Estimated by a model fitted to DFT

4H-SiC, Ga–O defect pair (Ga_C–O_C) | surrogate HSE06 | pairing energy for neutral pair from neutral constituents (energy released on pairing) 2.32 eV
cubic In₂O₃, Al–Cl defect pair (Al_In–Cl_O) | ML-predicted HSE06 | pairing energy for neutral pair from neutral constituents (energy released on pairing) 0.38 eV
InGaZnO₄ (P2/m, monoclinic), Hf–Re defect pair (Hf_In–Re_In), modeled as an ordered alloy | estimated HSE06 | pairing energy for neutral pair from neutral constituents (energy released on pairing) 0.2 eV
CuAu-type In₀.₅Ga₀.₅As, Mg–vacancy defect pair (Mg_In–Va_Ga), modeled as an ordered alloy | ML-predicted HSE06 (remark: shallow levels aren't counted) | ε(0/-1) − Ev 0.06 eV
α-quartz GeO₂, La–N defect pair (La_Ge–N_O) | surrogate HSE06 | pairing energy for neutral pair from neutral constituents (energy released on pairing) 1.33 eV
GaN, C–Na defect pair (C_Ga–Na_Ga) | ML-predicted HSE06 | pairing energy for C_Ga• + Na_Ga′ ⇌ (C_Ga-Na_Ga)× (energy released on pairing) 1.86 eV
monoclinic ZrO₂, In–F defect pair (In_Zr–Fᵢ) | ML-estimated HSE06 (remark: shallow levels aren't counted) | ε(0/-2) − Ev 1.69 eV
ZnO, Y–Y defect pair (Y_Zn–Y_Zn) | ML-estimated HSE06 | pairing energy for EF at midgap (energy released on pairing) -0.44 eV
rhombohedral YOF (R-3m, rhombohedral), vacancy-mediated Ti diffusion on the Y sublattice, charge state -2 | ML-estimated r2SCAN | migration barrier 3.12 eV
zircon-type ZrSiO₄, Ni–Y defect pair (Ni_Si–Y_Zr) | ML-predicted HSE06 | pairing energy for Ni_Si′ + Y_Zr′ ⇌ (Ni_Si-Y_Zr)′′ (energy released on pairing) -0.17 eV
ordered Hf₀.₅Zr₀.₅O₂ (Pc, monoclinic), Fe–Re defect pair (Fe_Zr–Re_Zr), modeled as an ordered alloy | surrogate HSE06 | pairing energy for Fe_Zr′′ + Re_Zr′ ⇌ (Fe_Zr-Re_Zr)′′′ (energy released on pairing) -0.08 eV
alpha-SnO (P4/nmm, tetragonal), C–H defect pair (C_Sn–Hᵢ) | ML-estimated HSE06 | pairing energy for neutral pair from neutral constituents (energy released on pairing) 1.37 eV
cubic diamond (C), S–Sc defect pair (S_C–Sc_C) | ML-HSE06 | pairing energy for S_C•• + Sc_C′ ⇌ (S_C-Sc_C)• (energy released on pairing) 3.33 eV
rutile TiO₂ (P4₂/mnm, tetragonal), vacancy-mediated F diffusion on the O sublattice, charge state +1 | ML-HSE06 | migration barrier 1.94 eV
InP, Mg–F defect pair (Mg_In–Fᵢ) | ML-HSE06 | pairing energy for neutral pair from neutral constituents (energy released on pairing) 1.22 eV
GaSb, C–Si defect pair (C_Sb–Si_Sb) | estimated HSE06 | pairing energy for neutral pair from neutral constituents (energy released on pairing) -0.32 eV
Ge, N–Cu defect pair (N_Ge–Cuᵢ) | estimated HSE06 | pairing energy for N_Ge′ + Cuᵢ• ⇌ (N_Ge-Cuᵢ)× (energy released on pairing) 1.11 eV
Si, Cu–Na defect pair (Cuᵢ–Naᵢ) | ML-predicted HSE06 | pairing energy for Cuᵢ× + Naᵢ• + e⁻ ⇌ (Cuᵢ-Naᵢ)× (energy released on pairing) 0.37 eV
cuprite Cu₂O (Pn-3m, cubic), interstitial Si (Siᵢ) diffusion, charge state +2 | estimated HSE06 | migration barrier 0.81 eV
quartz (SiO₂) (P3₂21, trigonal), Be–F defect pair (Be_Si–F_O) | ML-predicted HSE06 | pairing energy for neutral pair from neutral constituents (energy released on pairing) 6.35 eV
beta-Si3N4 (P63/m), Ge on Si's site next to Sb on Si's site | ML-predicted HSE06 (remark: shallow levels aren't counted) | ε(+1/-1) − Ev 3.49 eV
alpha-Al2O3 (R-3c), vacancy of Al next to interstitial Mn | ML-estimated HSE06 (remark: shallow levels aren't counted) | ε(-1/-2) − Ev 4.9 eV
monoclinic Ga₂O₃, Re–Zn defect pair (Re_Ga–Zn_Ga) | estimated HSE06 | pairing energy for Re_Ga× + Zn_Ga′ ⇌ (Re_Ga-Zn_Ga)′ (energy released on pairing) 0.1 eV
orthorhombic YF₃ (Pnma, orthorhombic), vacancy-mediated N diffusion on the F sublattice, charge state -1 | surrogate HSE06 | migration barrier 0.88 eV